# Machine-learning estimates for possibly hypothetical materials (not simulated directly)

Na2MgSi5O12 pyroxene by ML-DD-r2SCANH with spin-orbit coupling → DD-r2SCANH minimum direct gap minus fundamental gap 0.02 eV
BaYCo2O5 (P1) by ML-r2SCAN+U → phonon free energy at 200 K 40 meV per atom
Ca8Nb2V2Sb5Te9 (P-6m2) by ML-r2SCAN+rVV10 → interband ε2 averaged over 800–2500 nm 5
GaS (P-6m2), substitutional N on the S site, at the chemical potential limit most favorable to the defect by ML-r2SCAN+rVV10 with HSE06 band edges (remark: further charges may be stable) → energy of formation for net charge 0 with the electron chemical potential at the VBM 2.1 eV